Machine-learning estimates, not calculations

ML-r²SCAN+rVV10 run on nickel(110) on top of zirconium dihydride (101) finished: W_sep = 3.29 J m⁻²
ML-r²SCAN+rVV10 run on I4/mcm Mo5Si3(110) on I4/mmm HfH2(112) finished: W_sep = 2.93 J m⁻²
ML-r²SCAN+rVV10 run on PdCoO₂(0001) on top of vanadium pentoxide (001) (remark: this method failed a lab check: work of separation) finished: W_sep = 1.45 J m⁻²
ML-r²SCAN+rVV10 run on AlB2-type yttrium disilicide (10-11) on top of Sb₂Te₂Se(0001) (remark: this method failed a lab check: work of separation) finished: W_sep = 0.42 J m⁻²
ML-r²SCAN+rVV10 run on lead selenide (111) on top of indium arsenide (111)A finished: W_sep = 0.68 J m⁻²
ML-r²SCAN+rVV10 run on rutile-structured silica(110)–antimony(0001) interface (remark: this method failed a lab check: a work of adhesion's change between two substrates) finished: W_sep = 0.34 J m⁻²
ML-r²SCAN+rVV10 run on rhombohedral copper aluminum oxide (01-12) on top of tetragonal hafnium oxide (001) finished: W_sep = 0.96 J m⁻²
ML-r²SCAN+rVV10 run on Co₂FeAl(111) on top of Fe₃Al₂Si₄(010) finished: W_sep = 4.66 J m⁻²
ML-r²SCAN+rVV10 run on ScRh₃(110) on top of strontium metatantalate (100) (remark: this method failed a lab check: work of separation) finished: W_sep = 1.81 J m⁻²
ML-r²SCAN+rVV10 run on tantalum hemicarbide (10-10) on top of Ta₂Te₃(20-1) finished: W_sep = 1.77 J m⁻²
ML-r²SCAN+rVV10 run on Pn-3m Cu2O(110) on F-43m TaRuSb(110) finished: W_sep = 2.53 J m⁻²
ML-r²SCAN+rVV10 run on PrPt₂(110) on top of Cu₂HgGeS₄(110) (remark: this method failed a lab check: work of separation) finished: W_sep = 2.3 J m⁻²
ML-r²SCAN+rVV10 run on yttrium phosphide (100) on top of indium phosphide (100) (remark: this method failed a lab check: work of separation) finished: W_sep = 1.32 J m⁻²
ML-r²SCAN+rVV10 run on P63/mcm Sc5Ge3(10-10) on F-43m BAs(110) (remark: this method failed a lab check: work of separation) finished: W_sep = 2.6 J m⁻²
ML-r²SCAN+rVV10 run on R-3m Ti5Al2C3(0001) on Cmc21 Rb2S3(010) (remark: this method failed a lab check: work of separation) finished: W_sep = 3.57 J m⁻²
ML-r²SCAN+rVV10 run on Fd-3m C(111) on Fm-3m GeTe(100) finished: W_sep = 3.03 J m⁻²
ML-r²SCAN+rVV10 run on platinum manganese (110) on top of Zr₅Ge₃(10-10) finished: W_sep = 3.68 J m⁻²
ML-r²SCAN+rVV10 run on lead bromide (100) on top of germanium(110) finished: W_sep = 0.52 J m⁻²
ML-r²SCAN+rVV10 run on Ti₂AlC(0001) on top of LaMg₂(110) finished: W_sep = 2.54 J m⁻²
ML-r²SCAN+rVV10 run on magnesium diboride (10-11) on top of lithium telluride (111) (remark: this method failed a lab check: work of separation) finished: W_sep = 0.56 J m⁻²
ML-r²SCAN+rVV10 run on CuAu(101) on BaO-ended BaSnO3(001) (cubic perovskite structure) (remark: this method failed a lab check: a work of adhesion's change between two substrates) finished: W_sep = 0.7 J m⁻²
ML-r²SCAN+rVV10 run on Ta-terminated tantalum diboride (0001)–scandium(0001) interface (remark: this method has passed no lab check, and failed one on pairs that react) finished: W_sep = 3.7 J m⁻²
ML-r²SCAN+rVV10 run on ScRh₃(100) on top of zirconium(0001) finished: W_sep = 5.95 J m⁻²
ML-r²SCAN+rVV10 run on I4/mmm In(001) on Pm-3m HoRh(111) finished: W_sep = 2.72 J m⁻²
ML-r²SCAN+rVV10 run on Im-3m Nb(110) on Pm-3m NdCd(110) finished: W_sep = 2.72 J m⁻²
ML-r²SCAN+rVV10 run on calcium oxide (100) on top of Si₃Ge(110) [diamond structure (100)] finished: W_sep = 1.22 J m⁻²
ML-r²SCAN+rVV10 run on CuAu(101) on top of rhodium(110) finished: W_sep = 3.31 J m⁻²
ML-r²SCAN+rVV10 run on VNi₃(101) on top of Ir₂Si(001) finished: W_sep = 5.62 J m⁻²
ML-r²SCAN+rVV10 run on ThRh₃(100) on top of scandium trialuminide (100) finished: W_sep = 6.63 J m⁻²
ML-r²SCAN+rVV10 run on Pm-3m NbIr3(100) on P21/m TaSe3(001) finished: W_sep = 2.59 J m⁻²
ML-r²SCAN+rVV10 run on bismuth selenide (0001) on top of BaCu₂Se₂(101) finished: W_sep = 0.38 J m⁻²
ML-r²SCAN+rVV10 run on vanadium aluminum carbide (0001) on top of tribarium silicate (112) (remark: this method failed a lab check: work of separation) finished: W_sep = 0.84 J m⁻²